Estimates, from a fitted model

Columns: ML-estimated band gap E_g [eV]; ML-estimated thermal conductivity [W/m·K]
GdAl3Fe4O12 (No. 155) = 2.28 5.2
Cu2Zn0.51Mg0.49SnS4 = 1.47 2.23
SmAsSe (No. 62) = 0.86 1.82
Al0.52Ga0.48As = 2.04 17.5
Mg0.95Pb0.05MoO4 = 4.66 2.47
K2SrGeS4 = 3.76 1.32
Rb0.75Cs2.25Bi2Br9 = 2.62 0.214
Na3ZnIn5O10 = 3.28 3.55
Na2Ga2SiSe6 = 2.90 0.95
MgAg2SnS4 = 2.17 0.90
Ag2Se4SiZn (No. 7) = 2.37 0.417
In0.37Ga0.63As0.4P0.6 = 1.68 6.9
Co0.25Rh0.75As3 (No. 204) = 0.40 9.2
Nd3Br3S6W = 2.07 0.77
Na1.2Li1.8YCl6 = 6.70 1.12
K9Tb13S24 = 3.41 2.87
SnO0.1S0.9 = 1.16 1.07
GeSe0.98S0.02 = 1.18 1.70
Mn0.19TePb0.81 = 0.47 1.00
PAsSe = 1.76 3.42
Zr0.55Ti0.45S3 = 1.42 3.48
BaAsCuSe3 (Cmcm) = 1.59 0.74
La3Ho3Ta7Bi3O31 = 3.62 1.28
Li2CuS1.6O0.4 = 1.68 3.47
Pr0.4Sm1.6O3 = 4.72 1.89
Ca3(SI)2 (No. 74) = 4.32 1.86
RbGe2BiO6 = 3.54 1.34
SmLuS3 = 2.18 1.39
BaLi2SiS4 = 4.22 1.95
TiS1.8Se0.2 = 0.45 3.14
CuGa0.97In0.03S2 = 2.41 5.2
Ge0.2Te0.3Pb0.8Se0.7 = 0.32 0.58